amorphous Si58Sr17Zr14Al11 oxynitride with 28% N by ML-r2SCAN with HSE06's shift (remark: a learned potential made the glass; this method failed a lab check) → estimated Tauc gap 4.27 eV
P212121 BaSiO3(001) on P-4m2 AlInAs2(100) [zincblende (110)] by ML-r2SCAN+rVV10 with HSE06 band edges → valence offset (film less substrate) -3.09 eV
La2SrSi3O10 in P2_1/m, #11, neutral strontium vacancy, Sr-rich conditions by ML-r2SCAN → formation energy 11.16 eV
Sm2Si2O7 in P-1, N on O's site by ML-r2SCAN with HSE06 band edges (remark: further charges may be stable; 4f levels left out) → transition level above valence band (0/-1) 2.19 eV
Zr2PrSi2C (001) in P4/mmm, #123 by ML-r2SCAN → work function 2.57 eV
thallium sodium potassium oxide TlNa2KO2 in Pnnm, #58 by ML-HSE06 → estimated band gap 2.48 eV
Ti17RbB14N11 in P6_3/mmc, #194 by ML-r2SCAN → formation energy -1.46 eV/atom
strontium tin arsenide Sr5Sn2As6 in Pbam, #55, strontium vacancy, in the growth environment that most promotes this defect by ML-r2SCAN with HSE06 band edges (remark: further charges may be stable) → formation energy with Fermi level in mid gap 1.59 eV
bilayer of phosphorus in the group 64 structure by ML-r2SCAN+rVV10 (remark: this method failed a lab check) → work of separation 0.374 J/m²
Si0.63Ge0.26B0.11Ox glass by ML-r2SCAN+rVV10 (remark: a learned potential made the glass) → Young's modulus 55 GPa
La3AgIn2Se8 in Cmc21 by ML-r2SCAN → estimated band gap 1.44 eV
La4MgAlGaSn in I-42m by ML-r2SCAN → formation energy -0.52 eV/atom
Ti6Rh5Pd in Immm, neutral Pd vacancy, Pd-rich by ML-r2SCAN → formation energy 2.11 eV
calcium uranium oxide Ca2UO6 in P4_2/mnm, #136 by ML-HSE06 → estimated band gap 2.65 eV
Im-3m W(110) on P63/mmc MoSe2(0001) by ML-r2SCAN+rVV10 with HSE06 band edges (remark: this method failed a lab check) → electron barrier 0.63 eV
As0.64S0.19Ge0.17 glass by ML-r2SCAN+D3 (remark: a learned potential made the glass) → estimated gap without tail states 1.40 eV